Surrogate-model predictions

trigonal CaZn2P2(0001)/hexagonal PbI2(0001) junction by surrogate r2SCAN+rVV10 -> work of separation 0.22 J/m²
Cu3Au-type VIr3(110)/rhombohedral Sb(0001) junction by surrogate r2SCAN+rVV10 -> work of separation 2.65 J/m²